formula & symmetry & theory & result \\
\hline
monoclinic Co$_{3}$O$_{5}$ & C2/c & ML-r²SCAN+U & ΔH$_{f}$ -1.01 eV/atom \\
monoclinic C$_{32}$H$_{32}$Ge$_{2}$O$_{3}$ & C2 & ML-r²SCAN+rVV10 & hole effective mass m$_{h}$* 13.9 m_e \\